Estimates for ideal, clean interfaces

Calculations on tetragonal NbPd3(112) grown on orthorhombic Ag2SO4(001) with ML-estimated r2SCAN+rVV10 (remark: this method failed a lab check: work of separation) yield a work of separation of 1.89 J/m².
With ML-estimated r2SCAN+rVV10, we obtain for CsCl-type VTc(100) grown on cubic ScS(100) a work of separation of 2.55 J/m².
With ML-estimated r2SCAN+rVV10, we obtain for WC-type ZrTe(10-10) grown on cubic LuS(100) a work of separation of 1.18 J/m².
Calculations on hexagonal Nb5N6(0001) grown on monoclinic MgV2O6(10-1) with ML-estimated r2SCAN+rVV10 (remark: this method failed a lab check: work of separation) yield a work of separation of 2.43 J/m².